{"compound": "Hf6Ti4AlSi8B2", "space_group": "Cmmm", "method": "ML-r²SCAN, from the Fermi surface", "directionally averaged Drude plasma energy [eV]": 2.58}
{"compound": "Al₂Hf₅N₃", "space_group": "R-3m", "system": "(01-15) facet", "method": "ML-r2SCAN", "surface energy per unit area [J/m2]": 1.94}
{"compound": "Gd₂Ti₂SiO₉", "space_group": "C2/m", "system": "magnesium replacing gadolinium (Mg(Gd))", "method": "ML-HSE06", "remark": "further charges may be stable", "charge-state transition level (+/0) referenced to the VBM [eV]": 0.57}
{"compound": "Hf₈Zr₈Cu₇AgSe₃₂", "space_group": "Imma", "method": "ML-r2SCAN", "ΔEf [eV atom⁻¹]": -1.27}
{"compound": "Pnma TiB(001)/Ia-3 Dy₂O₃(110) contact", "method": "ML-r²SCAN+rVV10 with HSE06 band edges", "remark": "this method failed a lab check; 4f levels left out", "ΦBn [eV]": 1.10}
{"compound": "HfZrCSe", "space_group": "P-6m2", "system": "(10-12) facet", "method": "ML-RPBE", "DFT (RPBE) adsorption energy for O* [eV]": -2.43}
{"compound": "Lu₂ZrSnO₇", "space_group": "P-1", "method": "ML-r2SCAN", "bulk modulus K [GPa]": 182}
{"compound": "a-Ta₂₄.₁La₈O₅₉N₈.₈", "method": "ML-HSE06", "remark": "a learned potential made the glass", "estimated band gap including tail states [eV]": 4.00}
{"compound": "monolayer ZrSe3 on Ir(111)", "method": "ML-r²SCAN+rVV10", "unrelaxed work of adhesion [J/m2]": 1.94}
{"compound": "Fe₄Li", "space_group": "I4/m", "system": "(001) facet", "method": "ML-r2SCAN", "WF [eV]": 3.27}
{"compound": "Al₀.₅Ga₀.₅As₀.₃₁₂₅P₀.₆₈₇₅/Ge₀.₅₉₃₇₅Si₀.₄₀₆₂₅ interface grown on GaAs(001)", "method": "ML-HSE06 with spin–orbit coupling", "remark": "this method failed a lab check", "valence-band edge of Al₀.₅Ga₀.₅As₀.₃₁₂₅P₀.₆₈₇₅ above that of Si₀.₄₀₆₂₅Ge₀.₅₉₃₇₅ [eV]": -0.77}
{"compound": "LaLu₀.₅Ga₀.₅O₃/SrSnO₃ interface grown on SrZr₀.₅Hf₀.₅O₃(001)", "method": "an ML model of a dielectric-dependent hybrid with spin–orbit coupling", "remark": "this method failed a lab check", "conduction-band edge of SrSnO₃ above that of LaGa₀.₅Lu₀.₅O₃ [eV]": -3.25}
{"compound": "Pd₁₅PtGa₄", "space_group": "P4/mmm", "system": "(001) facet", "method": "ML-r2SCAN", "surface energy per unit area [J/m2]": 1.55}
{"compound": "Pm-3m SrTiO3(110) on I4/mmm Ba2SnO4(001)", "method": "ML-r²SCAN+rVV10 with HSE06 band edges", "valence-band edge of SrTiO₃ above that of Ba₂SnO₄ [eV]": -1.18}
{"compound": "K₂Mg₅SnO₈", "space_group": "R-3m", "method": "ML-r2SCAN", "remark": "without LO-TO splitting", "maximum zone-center phonon frequency (no LO-TO splitting) [cm-1]": 643}
{"compound": "SrMoC₂", "space_group": "P6₃/mmc", "method": "ML-r2SCAN", "ΔEf [eV atom⁻¹]": 0.07}